These calculated values have been blurred a little, so none is exact

compound; case; functional; remark; transition level (4+/3+) above E_v [eV]
corundum (alumina); N dopant on an O site neighboring a Zn dopant on an Al site; approximate DFT-HSE06; "N_O–Zn_Al(+4) may not be converged; the host may rearrange around N_O–Zn_Al(+3)"; -0.28